Machine-learning estimates, not calculations

{"compound": "P63/mmc Pm(0001) on C2/m In2Ge2O7(010)", "method": "ML-r²SCAN+rVV10", "remark": "this method failed a lab check: work of separation", "work of separation (WoS) [J m-2]": 3.04}
{"compound": "cubic TiW(100) [bcc (100)] grown on rutile-type RuO2(110)", "method": "ML-r²SCAN+rVV10", "work of separation (WoS) [J m-2]": 6.28}
{"compound": "Pnma SrNbO3(101) on Fm-3m NaCl(100)", "method": "ML-r²SCAN+rVV10", "remark": "this method failed a lab check: work of separation", "work of separation (WoS) [J m-2]": 1.09}
{"compound": "Im-3m W(100) on Pm-3n Mo3Si(100)", "method": "ML-r²SCAN+rVV10", "work of separation (WoS) [J m-2]": 5.41}
{"compound": "rutile-type IrO2(101) grown on hexagonal La10Si8O3(10-10)", "method": "ML-r²SCAN+rVV10", "work of separation (WoS) [J m-2]": 3.6}
{"compound": "hexagonal Ti2InN(0001) grown on orthorhombic CaSO4(001)", "method": "ML-r²SCAN+rVV10", "remark": "this method failed a lab check: work of separation", "work of separation (WoS) [J m-2]": 0.92}
{"compound": "hexagonal Sc5Si3(0001) grown on hexagonal La(0001)", "method": "ML-r²SCAN+rVV10", "work of separation (WoS) [J m-2]": 2.51}
{"compound": "cubic PbS(100) grown on orthorhombic BaZnOS(010)", "method": "ML-r²SCAN+rVV10", "work of separation (WoS) [J m-2]": 0.43}